However they are worded, all statements below give machine-learned estimates of the named method's results, not calculations or measurements. Some random noise has been added.

Estimated r²SCAN+rVV10 puts the relaxed interfacial work of separation for tungsten(110) on zirconium nitride (001) with hydrogen at a dose of 3.6e14 cm^-2 where the two meet (remark: this method has passed no lab check, and failed one on pairs that react) at 2.8 J m⁻².
For reference, the estimated r²SCAN+rVV10 relaxed separation energy per unit area for the sodium(110)-on-B-terminated molybdenum diboride (0001) interface carrying 11.3 magnesium atoms per square nanometre (remark: this method has passed no lab check, and failed one on pairs that react) is 1.4 J m⁻².
For a system consisting of Y₂Au on silicon(001) with a single selenium atom replacing Si at the interface (remark: an idealized interface), the estimated r²SCAN interfacial dopant segregation energy is -3.9 eV.
With the estimated HSE06 functional, the binding energy (positive if they attract) (between neutral defects) for a pair made of an interstitial Pd atom and vanadium at a substitutional site in diamond cubic Si (Fd-3m) works out to about 1.48 eV.
The value we adopt for the estimated r²SCAN segregation energy of beryllium on the Si sublattice at an interface site in the La₅Si₃/SiGe(001) stack (remark: an idealized interface) is -1.78 eV.
If estimated HSE06 is used for a tellurium-for-sulfur substitution adjacent to an interstitial iron atom in 2H-WS2, the resulting pairing energy (energy cost of separating the pair) for neutral pair from neutral constituents is 0.20 eV.
Estimated r²SCAN | a single magnesium atom replacing Si located at the silicon(110)/nickel germanide boundary (remark: an idealized interface) | interfacial segregation energy (energy at the preferred interface site, taking the semiconductor interior as zero) | -2.95 eV
Estimated HSE06 predicts the binding energy Eb (positive = bound) for neutral defects for substitutional Mn neighboring a Nb interstitial in Ge to be 2.7 eV.
